# Surrogate-model predictions for real and hypothetical materials

crystal; functional; remark; estimated Tauc gap [eV]
amorphous Hf70La16Si12Al2 oxide; ML-r2SCAN with HSE06's shift; "a learned potential made the glass; this method failed a lab check"; 5.65
amorphous Hf62Ba29Lu9 oxide; ML-r2SCAN with HSE06's shift; "a learned potential made the glass; this method failed a lab check"; 5.40